Calculated results with some random noise added

formula & case & theory & remark & binding energy (positive if they attract) (Si_Hf(0) + v_Hf(-3) → Si_Hf–v_Hf(-3)) [eV] \\
\hline
baddeleyite-type HfO$_2$ & complex of a missing Hf atom and a Si-on-Hf substitution & approximate hybrid DFT (HSE06) & Si_Hf–v_Hf can rearrange into a lower defect & 1.97 \\